Machine-learning estimates, not calculations

1. ZnSe (zinc monoselenide), zinc-site lithium complexed with interstitial fluorine: ML-estimated HSE06 (remark: shallow levels aren't counted) (−1/0) CTL above the VBM 0.62 eV
2. h-BN in P63/mmc, Ga on B's site next to Ge on B's site: ML-predicted HSE06 Eb (positive if bound) for EF at the CBM -0.31 eV
3. monoclinic ZrO2 in P21/c, Ge on Zr's site next to Li on Zr's site: ML-predicted HSE06 Eb (positive if bound) for neutral defects 0.75 eV
4. wurtzite BeO in P63mc, vacancy of Be next to interstitial C: ML-estimated HSE06 (remark: shallow levels aren't counted) (+1/+3) CTL above the VBM 1.73 eV
5. AlAs (aluminium arsenide), aluminum-site calcium complexed with aluminum-site magnesium: ML-estimated HSE06 Eb (positive if bound) for neutral defects 0.43 eV
6. ZnO (zinc monoxide), zinc-site boron complexed with zinc-site indium: ML-HSE06 Eb (positive if bound) for EF at the CBM -0.36 eV
7. AlN (aluminium nitride), vacancy-mediated silicon diffusion on the nitrogen sublattice, doubly positive: ML-r2SCAN migration barrier 3.57 eV
8. cubic diamond (carbon), substitutional boron complexed with substitutional potassium: ML-HSE06 (remark: shallow levels aren't counted) (−2/−1) CTL above the VBM 3.16 eV